ML-r2SCAN+rVV10 predicts that amorphous Ta66Nb24Si10 oxide (remark: a learned potential made the glass) has a mean bond length of 1.93 Å. ML-r2SCAN+rVV10 predicts that non-crystalline Ge–As–Se (19 at.% Ge, 24 at.% As and 57 at.% Se) (remark: a learned potential made the glass) has a mean bond length of 2.41 Å. ML-r2SCAN+rVV10 gives amorphous Y48Hf38Si14 oxynitride with 12% N (remark: a learned potential made the glass) a mean bond length of 2.17 Å. ML-r²SCAN predicts that a-W–Hf–B (66 at.% W, 13 at.% Hf and 21 at.% B) (remark: a learned potential made the glass) has a mean bond length of 2.77 Å. ML-r2SCAN+rVV10 gives non-crystalline ZnGaAlOx (Zn:Ga:Al = 55:32:13) (remark: a learned potential made the glass) a mean bond length of 1.92 Å. ML-r2SCAN+rVV10 gives non-crystalline TaZrLaTeOx (Ta:Zr:La:Te = 45:24:22:9) (remark: a learned potential made the glass) a mean bond length of 2.16 Å. ML-r2SCAN+rVV10 predicts that non-crystalline zirconium zinc oxide (Zn/(Zr+Zn) = 0.08) (remark: a learned potential made the glass) has a mean bond length of 2.13 Å. ML-r2SCAN+rVV10 predicts that non-crystalline GeBaBiOx (Ge:Ba:Bi = 71:16:13) (remark: a learned potential made the glass) has a mean bond length of 2.11 Å. ML-r2SCAN+rVV10 predicts that amorphous Si59P19Zr18Ba4 oxide (remark: a learned potential made the glass) has a mean bond length of 1.79 Å. ML-r2SCAN+rVV10 predicts that non-crystalline BaPSiOx (Ba:P:Si = 44:29:27) (remark: a learned potential made the glass) has a mean bond length of 2.31 Å. ML-r2SCAN+rVV10 predicts that amorphous In41Sn35Zn24 oxide (remark: a learned potential made the glass) has a mean bond length of 2.09 Å. ML-r2SCAN+rVV10 predicts that amorphous Ge47Te22S31 (remark: a learned potential made the glass) has a mean bond length of 2.50 Å. ML-r2SCAN+rVV10 predicts that amorphous Si61B25Lu14 oxynitride with 22% N (remark: a learned potential made the glass) has a mean bond length of 1.74 Å. ML-r2SCAN+rVV10 gives amorphous In72Mo28 oxide (remark: a learned potential made the glass) a mean bond length of 2.09 Å. ML-r²SCAN gives amorphous Co49Mo26Ta15Ga10 (remark: a learned potential made the glass) a mean bond length of 2.68 Å. ML-r2SCAN+rVV10 gives non-crystalline CaNbHfOx (Ca:Nb:Hf = 39:37:24) (remark: a learned potential made the glass) a mean bond length of 2.17 Å. ML-r2SCAN+rVV10 gives non-crystalline Ga-Zn-In-O (cation ratio Ga:Zn:In = 54:24:22) (remark: a learned potential made the glass) a mean bond length of 1.98 Å. ML-r2SCAN+rVV10 predicts that non-crystalline Si-Al-O-N (cation ratio Si:Al = 73:27, N/(N+O) = 0.08) (remark: a learned potential made the glass) has a mean bond length of 1.67 Å. ML-r2SCAN+rVV10 gives non-crystalline LaSiHfOx (La:Si:Hf = 65:27:8) (remark: a learned potential made the glass) a mean bond length of 2.32 Å. ML-r2SCAN+rVV10 predicts that non-crystalline Zn-Ga-In-O (cation ratio Zn:Ga:In = 44:37:19) (remark: a learned potential made the glass) has a mean bond length of 1.99 Å. ML-r2SCAN+rVV10 gives amorphous Hf73H5Si16O6 at 2.649 g/cm³ (remark: a learned potential made the glass) a mean bond length of 2.55 Å. ML-r2SCAN+rVV10 gives amorphous Te22W5Se73 (remark: a learned potential made the glass) a mean bond length of 2.49 Å. ML-r2SCAN+rVV10 gives non-crystalline Y–C–H (67 at.% Y, 4 at.% C and 29 at.% H, 2.280 g/cc) (remark: a learned potential made the glass) a mean bond length of 2.77 Å. ML-r2SCAN+rVV10 predicts that amorphous W43Hf30Sn27 oxide (remark: a learned potential made the glass) has a mean bond length of 1.99 Å.